A fitted model's guesses for known or invented materials (not first-principles results):

| formula | symmetry | case | method | remark | result |
|---|---|---|---|---|---|
| (1 0 1) Rb2LiBe2F7 surface | P4/nnc, No. 126 | from the bulk band edges | ML-HSE06 hybrid DFT | - | ionization potential (IP) 9.2 eV |
| InBr(110) grown on trigonal SiO2(01-11), coincidence cell 2 | - | - | ML-r²SCAN+rVV10 with HSE06 band edges | - | valence band lineup (InBr measured from SiO2) 4.2 eV |
| a-Ta2O5-SnO2-Ga2O3 (29 mol% Ta2O5 and 15.9 mol% Ga2O3, balance SnO2) | - | - | ML-r2SCAN meta-GGA | a learned potential made the glass | static dielectric constant 15 |
| NaSb3O4Cl2 | Amm2 | - | ML-r2SCAN meta-GGA | - | effective mass of electrons 0.6 m_0 |
| Y3Ag3Sn2S10 | Cm, No. 8 | - | ML-HSE06 hybrid DFT | - | clamped-ion dielectric permittivity ε(∞) 6.2 |
| film of Cu3Au(111) on V-terminated A15-type V3Si(111) | - | - | ML-r²SCAN+rVV10 | this method failed a lab check | W_sep 3.4 J m-2 |
| Rb2MnTi2O6Br2 | Fmm2, No. 42 | - | ML-r²SCAN+U | - | bulk modulus K 44 GPa |
| DyMg(WO4)(OH)3 | Pnma, No. 62 | temp. 300 K | ML-r²SCAN+U | - | κ_lat without phonon-isotope scattering 2.4 W/(m K) |
| Sc3SnB5 | R-3m, No. 166 | - | ML-r2SCAN meta-GGA | - | plasma energy 4.2 eV |
| a-S89Si8Sb3 | - | - | an ML model of a learned potential | - | mass per unit volume 2.0 g/cm³ |
| junction between LaLuO3 and Sr0.5Pb0.5Hf0.75Sn0.25O3 on GdScO3(001) | - | - | an ML model of a dielectric-dependent hybrid with spin–orbit coupling | this method failed a lab check | conduction band lineup (Sr0.5Pb0.5Hf0.75Sn0.25O3 measured from LaLuO3) -2.4 eV |
| Ba2ZnGe2S7 | P-421m | - | ML-r2SCAN meta-GGA | - | rigidity modulus 21 GPa |